Machine-learning estimates, not calculations

ML-estimated r2SCAN+rVV10 predicts that an orthorhombic Pd3S(110)/cubic Nb(100) stack has a work of separation of 4.7 J m⁻².
ML-estimated r2SCAN+rVV10 predicts that R-3m Sb(0001) on P6/mmm Li3N(11-20) (remark: this method failed a lab check: work of separation) has a work of separation of 0.8 J m⁻².
ML-estimated r2SCAN+rVV10 predicts that an orthorhombic SrRuO3(100)/tetragonal Gd2BiO2(001) stack has a work of separation of 3.4 J m⁻².
ML-estimated r2SCAN+rVV10 gives a cubic ScSe(100)/cubic ZnS(100) stack (remark: this method failed a lab check: work of separation) a work of separation of 1.1 J m⁻².
ML-estimated r2SCAN+rVV10 gives a tetragonal TiAl3(101)/monoclinic In2Si2O7(110) stack (remark: this method failed a lab check: work of separation) a work of separation of 2.6 J m⁻².
ML-estimated r2SCAN+rVV10 predicts that a tetragonal CaCrO4(100)/tetragonal ZrO2(101) stack has a work of separation of 1.1 J m⁻².
ML-estimated r2SCAN+rVV10 predicts that Pm-3m TiIr3(111) on Im-3m Nb(110) has a work of separation of 5.4 J m⁻².
ML-estimated r2SCAN+rVV10 gives a cubic Nb(111)/hexagonal ScB2(10-11) stack a work of separation of 3.6 J m⁻².
ML-estimated r2SCAN+rVV10 predicts that Pm-3m HfIr3(111) on R-3m Sr3V2O8(0001) (remark: this method failed a lab check: work of separation) has a work of separation of 1.4 J m⁻².
ML-estimated r2SCAN+rVV10 gives a tetragonal NbIr(100)/hexagonal Hf5Ge3(10-11) stack a work of separation of 4.9 J m⁻².
ML-estimated r2SCAN+rVV10 predicts that a cubic Mo(100)/orthorhombic CsS(011) stack (remark: this method failed a lab check: work of separation) has a work of separation of 1.8 J m⁻².
ML-estimated r2SCAN+rVV10 predicts that P63/mmc Ti2AlC(0001) on R-3c Al2O3(11-23) (remark: this method failed a lab check: work of separation) has a work of separation of 2.4 J m⁻².
ML-estimated r2SCAN+rVV10 gives I4/mmm WSi2(001) on Fm-3m K2O(110) (remark: this method failed a lab check: work of separation) a work of separation of 2 J m⁻².
ML-estimated r2SCAN+rVV10 predicts that a hexagonal TaSi2(0001)/tetragonal MoSi2(101) stack has a work of separation of 3.3 J m⁻².
ML-estimated r2SCAN+rVV10 gives a hexagonal Tc(10-10)/hexagonal Ta4AlC3(0001) stack a work of separation of 5.4 J m⁻².
ML-estimated r2SCAN+rVV10 gives a cubic Gd2Ti2O7(100)/tetragonal PtS(101) stack a work of separation of 1.4 J m⁻².
ML-estimated r2SCAN+rVV10 gives a TiO2(112) (I41/amd)/orthorhombic Na2S5(011) stack a work of separation of 0.4 J m⁻².
ML-estimated r2SCAN+rVV10 gives a hexagonal NdGa2(0001)/cubic YH2(111) stack a work of separation of 1.6 J m⁻².
ML-estimated r2SCAN+rVV10 gives a cubic Ta(100)/tetragonal NbIr(101) stack a work of separation of 4.5 J m⁻².
ML-estimated r2SCAN+rVV10 predicts that a hexagonal Nb2AlC(0001)/cubic ScPt3(100) stack has a work of separation of 5.7 J m⁻².
ML-estimated r2SCAN+rVV10 predicts that a cubic Cr(111)/cubic ZnSe(111)A stack (remark: this method failed a lab check: work of separation) has a work of separation of 2.3 J m⁻².
ML-estimated r2SCAN+rVV10 predicts that a TaN(10-10) (P-62m)/cubic Rb2Se(110) stack (remark: this method failed a lab check: work of separation) has a work of separation of 1.4 J m⁻².
ML-estimated r2SCAN+rVV10 predicts that P63/mmc ScTe(10-11) on Cmcm ZrGe2(010) has a work of separation of 2 J m⁻².
ML-estimated r2SCAN+rVV10 gives a trigonal SiTe2(0001)/cubic ZnS(110) stack (remark: this method failed a lab check: work of separation) a work of separation of 0.2 J m⁻².
ML-estimated r2SCAN+rVV10 gives Pnma Ni2Si(101) on Pnnm PtGe2(110) a work of separation of 2.5 J m⁻².
ML-estimated r2SCAN+rVV10 predicts that SiO2(001) (α-cristobalite structure) with a Fe(110) overlayer (remark: this method failed a lab check: a work of adhesion's change between two substrates) has a work of separation of 2.3 J m⁻².
ML-estimated r2SCAN+rVV10 gives P-62m Pd2Ge(10-10) on I41/amd In2S3(001) (remark: this method failed a lab check: work of separation) a work of separation of 1 J m⁻².
ML-estimated r2SCAN+rVV10 predicts that a cubic Mo(110)/cubic La2Zr2O7(110) stack (remark: this method failed a lab check: work of separation) has a work of separation of 1.1 J m⁻².
ML-estimated r2SCAN+rVV10 predicts that P63/mmc Mo2GaC(0001) on P-3m1 MgCl2(0001) (remark: this method failed a lab check: work of separation) has a work of separation of 0.4 J m⁻².
ML-estimated r2SCAN+rVV10 predicts that an orthorhombic Pd2B(101)/cubic SrHg(110) stack has a work of separation of 2.3 J m⁻².
ML-estimated r2SCAN+rVV10 predicts that a cubic CsCl(110)/tetragonal K2PdCl4(001) stack has a work of separation of 0.3 J m⁻².
ML-estimated r2SCAN+rVV10 predicts that R-3m NaTmS2(10-14) on Pnnm InS(100) has a work of separation of 0.4 J m⁻².